The ML-estimated high-frequency dielectric constant of Sr5Cr4S11 is generally given as 6.0.